Calculated results with some random noise added

| Formula | Symmetry | Case | Theory | Result |
|---|---|---|---|---|
| polar orthorhombic hafnia | Pca21, no. 29 | (N_O + Ti_Hf) complex | approximate HSE06 | (1+/3+) thermodynamic transition level above the valence band edge 1.62 eV |
| ordered Hf0.5Zr0.5O2 | Pc, no. 7 | (C_O + Mg_Hf) complex, ordered arrangement of the alloy atoms | approximate HSE06 | (1−/2+) thermodynamic transition level above the valence band edge 3.59 eV |